Surrogate-model predictions

wurtzite gallium nitride in P6_3mc, No. 186, complex of interstitial copper and substitutional arsenic on the nitrogen site; ML-HSE06; association energy (positive if bound) for (As_{N}–Cu_{i})⁺¹ formed from As_{N}⁰ + Cu_{i}⁺¹ 0.33 eV
4H-silicon carbide in P6_3mc, No. 186, complex of substitutional selenium on the carbon site and substitutional sodium on the carbon site; surrogate HSE06; association energy (positive if bound) for (Na_{C}–Se_{C})⁻¹ formed from Na_{C}⁻² + Se_{C}⁺¹ 1.61 eV
2H-MoS2 in P63/mmc, Be on Mo's site next to Zn on Mo's site; surrogate HSE06; association energy (positive if bound) for (Be_{Mo}–Zn_{Mo})⁰ formed from Be_{Mo}⁰ + Zn_{Mo}⁰ 1.09 eV
germanium-I, complex of the vacancy and substitutional bismuth; ML-predicted HSE06; association energy (positive if bound) for Fermi level at the valence band maximum 1.16 eV
2H-tungsten disulfide in P6_3/mmc, No. 194, complex of substitutional niobium on the tungsten site and substitutional niobium on the tungsten site; ML-HSE06; association energy (positive if bound) for (Nb_{W}–Nb_{W})⁻² formed from Nb_{W}⁻¹ + Nb_{W}⁻¹ -0.63 eV
bixbyite In2O3 in Ia-3, Te on O's site next to interstitial H; ML-estimated HSE06; association energy (positive if bound) for (Te_{O}–H_{i})⁺⁵ formed from Te_{O}⁺⁴ + H_{i}⁺¹ -0.94 eV
ZB gallium arsenide, complex of interstitial oxygen and interstitial copper; ML-predicted HSE06; association energy (positive if bound) for Fermi level at the valence band maximum 0.25 eV
ordered Hf0.5Zr0.5O2 in Pc, No. 7, complex of interstitial potassium and substitutional calcium on the hafnium site, ordered alloy structure; surrogate HSE06; association energy (positive if bound) for Fermi level at the host's own trapped hole's level 0.42 eV
sinoite (disilicon dinitride oxide), complex of substitutional fluorine on the oxygen site and substitutional calcium on the silicon site; surrogate HSE06; association energy (positive if bound) for (Ca_{Si}–F_{O})⁻³ formed from Ca_{Si}⁻² + F_{O}⁻¹ -0.22 eV
wurtzite zinc oxide, complex of substitutional sulfur on the oxygen site and substitutional potassium on the zinc site; surrogate HSE06; association energy (positive if bound) for Fermi level at the valence band maximum 2.93 eV
β-gallium oxide, complex of substitutional niobium on the gallium site and substitutional lithium on the gallium site; ML-estimated HSE06; association energy (positive if bound) for (Li_{Ga}–Nb_{Ga})⁺¹ formed from Li_{Ga}⁻¹ + Nb_{Ga}⁺² 1.38 eV
A-lanthanum oxide, complex of substitutional calcium on the lanthanum site and substitutional carbon on the oxygen site; estimated HSE06; association energy (positive if bound) for (C_{O}–Ca_{La})⁺³ formed from C_{O}⁺⁴ + Ca_{La}⁻¹ 1.22 eV
wurtzite AlN in P63mc, As on N's site next to interstitial Na; ML-HSE06; association energy (positive if bound) for (As_{N}–Na_{i})⁺³ formed from As_{N}⁺² + Na_{i}⁺¹ -0.64 eV
diamond cubic silicon, complex of substitutional germanium and substitutional arsenic; ML-HSE06; association energy (positive if bound) for (As_{Si}–Ge_{Si})⁺¹ formed from As_{Si}⁺¹ + Ge_{Si}⁰ -0.01 eV
beta-Si3N4 in P63/m, Li on Si's site next to Sn on Si's site; ML-predicted HSE06; association energy (positive if bound) for Fermi level in the middle of the gap 0.1 eV
monoclinic zirconia in P2_1/c, No. 14, complex of substitutional antimony on the zirconium site and substitutional phosphorus on the oxygen site; ML-estimated HSE06; association energy (positive if bound) for (P_{O}–Sb_{Zr})⁺⁸ formed from P_{O}⁺⁷ + Sb_{Zr}⁺¹ -1.2 eV
rutile TiO2 in P42/mnm, interstitial vanadium (V, which isn't a vacancy) next to interstitial vanadium (V, which isn't a vacancy); surrogate HSE06; association energy (positive if bound) for neutral pair from neutral constituents 0.84 eV
cubic indium phosphide in F-43m, No. 216, complex of interstitial lithium and substitutional hafnium on the indium site; ML-predicted HSE06; association energy (positive if bound) for neutral pair from neutral constituents -0.35 eV
sapphire (alumina), complex of substitutional lanthanum on the aluminum site and substitutional iron on the aluminum site; surrogate HSE06; association energy (positive if bound) for (Fe_{Al}–La_{Al})⁺³ formed from Fe_{Al}⁺² + La_{Al}⁺¹ -0.14 eV
quartz (silica) in P3_221, No. 154, complex of interstitial potassium and substitutional scandium on the silicon site; ML-estimated HSE06; association energy (positive if bound) for (Sc_{Si}–K_{i})⁺¹ formed from Sc_{Si}⁰ + K_{i}⁺¹ 0.76 eV
cuprite (cuprous oxide), complex of interstitial carbon and substitutional zinc on the copper site; surrogate HSE06; association energy (positive if bound) for (Zn_{Cu}–C_{i})⁰ formed from Zn_{Cu}⁺¹ + C_{i}⁻¹ 1.31 eV
zircon-type hafnium silicate, complex of substitutional scandium on the hafnium site and substitutional niobium on the silicon site; surrogate HSE06; association energy (positive if bound) for Fermi level at the valence band maximum 0.08 eV
B1 magnesium oxide, complex of substitutional zinc on the magnesium site and substitutional scandium on the magnesium site; surrogate HSE06; association energy (positive if bound) for (Sc_{Mg}–Zn_{Mg})⁺² formed from Sc_{Mg}⁺¹ + Zn_{Mg}⁺¹ -0.32 eV
zinc-blende Si0.5Ge0.5 in F-43m, No. 216, complex of interstitial hydrogen and substitutional fluorine on the silicon site, ordered alloy structure; ML-HSE06; association energy (positive if bound) for neutral pair from neutral constituents 2.34 eV